Machine-learning estimates, not calculations

crystal	symmetry	system	theory	result
ZnS	F-43m	Ta_Zn–V_Zn complex with charge +1, zinc-blende	ML-HSE06	long-range migration barrier 1.86 eV
orthorhombic Si2N2O	-	W on interstitial sites in charge state +3	ML-HSE06	migration barrier 1.2 eV
BAs	-	mobile interstitial Mn [+1], zinc-blende	ML-predicted r2SCAN	activation energy for migration 1.87 eV
HfO2	P21/c	As_O + V_O complex [+1], monoclinic	ML-predicted HSE06	rate-limiting migration barrier 2.87 eV